Properties predicted by machine learning for real and hypothetical materials:

We ran ML-r2SCAN+rVV10 with HSE06 band edges on Pt3Sn(111) on top of LiCl(001) and found that its electron barrier is 4.60 eV.
We ran ML-r²SCAN on As3 Li3 Pb1 Te7 (space group #146) and found that its shear modulus is 11.1 GPa.